Surrogate-model predictions

With ML-predicted r2SCAN+rVV10, we obtain for the interface between Ta(110) and rock salt-type ZrC(110) (remark: this method has passed no lab check, and failed one on pairs that react) a work of separation of 4.9 J/m2.

With ML-predicted r2SCAN+rVV10, we obtain for Pnma TiSi(110) on P-62m Pd2Ge(10-10) a work of separation of 3 J/m2.

Calculations on tetragonal GeO2(100) deposited on Hf2N2S(01-11) with ML-predicted r2SCAN+rVV10 yield a work of separation of 0.8 J/m2.

Calculations on MgSe2(110) deposited on AlSb(110) with ML-predicted r2SCAN+rVV10 yield a work of separation of 1 J/m2.

Calculations on InTe(100) deposited on cubic PbTiO3(100) with ML-predicted r2SCAN+rVV10 (remark: this method failed a lab check: work of separation) yield a work of separation of 0.6 J/m2.

Calculations on RuO2(101) deposited on rock-salt NbN(100) with ML-predicted r2SCAN+rVV10 yield a work of separation of 2.7 J/m2.

Calculations on YP(100) deposited on Mo(100) with ML-predicted r2SCAN+rVV10 yield a work of separation of 2.7 J/m2.

Calculations on Fm-3m TiC(100) on Fm-3m Rh2P(110) with ML-predicted r2SCAN+rVV10 yield a work of separation of 2.7 J/m2.

Calculations on ScS(100) deposited on Bi2GeTe4(0001) with ML-predicted r2SCAN+rVV10 (remark: this method failed a lab check: work of separation) yield a work of separation of 0.7 J/m2.

With ML-predicted r2SCAN+rVV10, we obtain for Pm-3m KNiF3(100) on P21/m HfSe3(101) a work of separation of 0.5 J/m2.

Calculations on Ta(110) deposited on TbAs(100) with ML-predicted r2SCAN+rVV10 yield a work of separation of 2.6 J/m2.

Calculations on VH2(111) deposited on NiSi2(110) with ML-predicted r2SCAN+rVV10 yield a work of separation of 2.1 J/m2.

With ML-predicted r2SCAN+rVV10, we obtain for C2/m Y2Si2O7(010) on Pmmm KAuO2(001) a work of separation of 1 J/m2.

With ML-predicted r2SCAN+rVV10, we obtain for Fm-3m MgO(100) on F-43m YNiBi(100) a work of separation of 0.8 J/m2.

Calculations on MgAl2C2(0001) deposited on BiNbO4(010) with ML-predicted r2SCAN+rVV10 yield a work of separation of 1 J/m2.

Calculations on Pbcn FeAl3Si2(001) on Pm-3m PdCu3(100) with ML-predicted r2SCAN+rVV10 yield a work of separation of 3.8 J/m2.

With ML-predicted r2SCAN+rVV10, we obtain for Ti3O(10-11) deposited on Fe2B(001) a work of separation of 4.6 J/m2.

Calculations on Fm-3m Al(111) on Fd-3m MgAl2O4(111) with ML-predicted r2SCAN+rVV10 (remark: this method failed a lab check: work of separation) yield a work of separation of 2.3 J/m2.

Calculations on the interface between CuAu(101) and Mo-terminated cubic perovskite-type SrMoO3(001) with ML-predicted r2SCAN+rVV10 (remark: this method has passed no lab check, and failed one on pairs that react) yield a work of separation of 1.7 J/m2.

With ML-predicted r2SCAN+rVV10, we obtain for FeAs2(010) deposited on CdCN2(01-12) a work of separation of 0.7 J/m2.

With ML-predicted r2SCAN+rVV10, we obtain for Hf(10-11) deposited on CuPN2(110) (remark: this method failed a lab check: work of separation) a work of separation of 4.8 J/m2.

With ML-predicted r2SCAN+rVV10, we obtain for TaS3(10-1) deposited on TiSi(001) a work of separation of 0.9 J/m2.

Calculations on the interface between Ag(001) and monazite-type LaPO4(001) with ML-predicted r2SCAN+rVV10 (remark: this method failed a lab check: a work of adhesion's change between two substrates) yield a work of separation of 0.6 J/m2.

Calculations on I4/mcm Mo5Si3(101) on Fm-3m LaMg3(110) with ML-predicted r2SCAN+rVV10 yield a work of separation of 2.7 J/m2.

Calculations on CrSb(10-10) deposited on KErS2(10-14) with ML-predicted r2SCAN+rVV10 (remark: this method failed a lab check: work of separation) yield a work of separation of 0.5 J/m2.

With ML-predicted r2SCAN+rVV10, we obtain for NdSb(100) deposited on Er(10-11) a work of separation of 1.7 J/m2.

With ML-predicted r2SCAN+rVV10, we obtain for P63/mmc Ta4AlC3(0001) on Fm-3m NdTe(100) a work of separation of 2 J/m2.

With ML-predicted r2SCAN+rVV10, we obtain for body-centered cubic W(110) deposited on CuAlTe2(103) (remark: this method failed a lab check: work of separation) a work of separation of 2.2 J/m2.

Calculations on CoCr2O4(100) deposited on SrF2(110) with ML-predicted r2SCAN+rVV10 yield a work of separation of 1.2 J/m2.

Calculations on R-3m BaSiF6(11-20) on R-3m BaGeF6(11-20) with ML-predicted r2SCAN+rVV10 yield a work of separation of 0.8 J/m2.

With ML-predicted r2SCAN+rVV10, we obtain for Ta2Se3(10-1) deposited on TbZn(110) a work of separation of 1.8 J/m2.

Calculations on MoGe2(001) deposited on NiAs(10-10) with ML-predicted r2SCAN+rVV10 yield a work of separation of 2.5 J/m2.